MnZnRe₂O₆ in #146; ML-hybrid DFT (HSE06); predicted electronic band gap 1.95 eV